Rough figures, taken from calculations and perturbed at random.

Checked the approximate r2SCAN+rVV10 with HSE06 band edges conduction-band edge of Ba2Bi2O5 above that of BeSe for P21/c Ba2Bi2O5(100) on F-43m BeSe(111)A and got about -0.50 eV.
Note on Mg in place of Ge or Si at the interface of Ge on Si(110) (1.59×10¹⁴ per cm²): transfer energy from bulk Si to bulk Ge with approximate DFT-HSE06 is about -1.06 eV.
What does approximate r2SCAN with HSE06 band edges give for the p-type Schottky barrier of the TiGa3/4H-SiC(0001) interface (remark: this method failed its lab check)? 1.9 eV.
In this work, the valence-band edge of In6WO12 above that of Pr2O2S for an In6WO12(11-20)/praseodymium oxysulfide (01-11) stack (remark: 4f levels left out) at the approximate r2SCAN+rVV10 with HSE06 band edges level is -1.39 eV.
The acceptor level (0/1-) below E_c that approximate DFT-HSE06 assigns to a pair made of a scandium-for-hafnium substitution and a missing oxygen atom in polar orthorhombic HfO2 (#29) is about 1.39 eV.
For the conduction-band edge of In0.5Ga0.5As above that of AlAs0.5625Sb0.4375 of AlAs0.5625Sb0.4375/In0.5Ga0.5As, pseudomorphic on InP(110), approximate HSE06 with spin–orbit coupling yields -0.9 eV.
The entry for a pair made of a magnesium-for-zinc substitution and a missing zinc atom in monoclinic ZnGaInO4 (#10, alloy in an ordered configuration) (remark: the host may rearrange around Mg_Zn–v_Zn(0)) records the approximate DFT-HSE06 metastable acceptor level (0/1-) below E_c as about 1.07 eV.
Approximate DFT-r2SCAN | largely disordered Be3Ni/amorphous zirconia, with 4.5 O/nm² at the interface (remark: a learned potential made the glass) | unrelaxed work of adhesion | about 4.0 J/m^2
For the E_bind (energy cost of separating the pair) for neutral pair from neutral constituents for Mg on Ga's site next to a vacancy of As in zinc-blende GaAs (F-43m) (remark: v_As can rearrange into a lower defect), the approximate DFT-HSE06 value is about 1.73 eV.
The W_sep that approximate r2SCAN+rVV10 assigns to Pnma PbBr2(001) on P63/mmc WS2(0001) is 0.18 J/m^2.
In the case of substitutional As on the P site at the In0.5Al0.5P/In0.5Ga0.5P(001) interface (at a coverage of 0.78 × 10¹⁴ atoms cm⁻²), the shift of the VBO and CBO (In0.5Al0.5P − In0.5Ga0.5P) from approximate DFT-r2SCAN is about 0.0 eV.
Checked the approximate DFT-HSE06 E_bind (energy cost of separating the pair) for neutral pair from neutral constituents for a pair made of a carbon-for-boron substitution and hydrogen at an interstitial site in hexagonal BN and got 3.32 eV.
Modelling As in Mo at 700 K with approximate DFT-r2SCAN, one finds that the grain boundary segregation free energy is about -1.2 eV.
Approximate DFT-r2SCAN puts the three-dimensional migration energy for vacancy-assisted diffusion of substitutional magnesium on iridium sites in Ir at about 2.49 eV.
The E_bind (energy cost of separating the pair) for neutral pair from neutral constituents for a pair made of a beryllium-for-silicon substitution and a fluorine-for-carbon substitution in 4H-SiC, according to approximate DFT-HSE06, is 5.77 eV.
For vacancy-assisted diffusion of substitutional gallium on lanthanum sites in hexagonal La2O3 (#164, 3- charge state), approximate DFT-HSE06 gives the energy barrier for migration within the (0 0 1) plane as 1.32 eV.
